Machine-learning estimates, not calculations

* P63/mmc Mg(10-10) on Fm-3m ErSb(100): ML-estimated r2SCAN+rVV10 work of separation per unit area 1.09 J/m2
* P63/m Nb3S4(11-20) on Fm-3m LuN(100): ML-estimated r2SCAN+rVV10 (remark: this method failed a lab check: work of separation) work of separation per unit area 1.05 J/m2
* Imm2 Cu2GeTe3(010) on I4/mmm Bi2O2Se(101): ML-estimated r2SCAN+rVV10 (remark: this method failed a lab check: work of separation) work of separation per unit area 0.32 J/m2
* YMg(110) [Pm-3m]/Al2O3(100) [C2/m] stack: ML-estimated r2SCAN+rVV10 (remark: this method failed a lab check: work of separation) work of separation per unit area 0.72 J/m2
* Sn(110) [I4_1/amd]/Ca2ZnN2(110) [I4/mmm] stack: ML-estimated r2SCAN+rVV10 (remark: this method failed a lab check: work of separation) work of separation per unit area 0.95 J/m2
* Fm-3m HfN(100) on Fm-3m PbSe(100): ML-estimated r2SCAN+rVV10 (remark: this method failed a lab check: work of separation) work of separation per unit area 1.62 J/m2
* PrPt2(100) [Fd-3m]/YCo5(10-10) [P6/mmm] stack: ML-estimated r2SCAN+rVV10 work of separation per unit area 3.76 J/m2
* TbHg(110) [Pm-3m]/BaCO3(001) [Pnma] stack: ML-estimated r2SCAN+rVV10 (remark: this method failed a lab check: work of separation) work of separation per unit area 1.03 J/m2
* Nb5Si3(100) [I4/mcm]/HfN(100) [Fm-3m] stack: ML-estimated r2SCAN+rVV10 work of separation per unit area 2.74 J/m2
* Fe(110) on B-ended TaB2(0001) (aluminium diboride structure): ML-estimated r2SCAN+rVV10 (remark: this method has passed no lab check, and failed one on pairs that react) interface separation energy 4.37 J/m2
* PtSn2(110) [Fm-3m]/Co2FeAl(110) [Fm-3m] stack: ML-estimated r2SCAN+rVV10 work of separation per unit area 2.74 J/m2
* YbIn(111) [Pm-3m]/Cu3Sn(100) [Pmmn] stack: ML-estimated r2SCAN+rVV10 work of separation per unit area 2.08 J/m2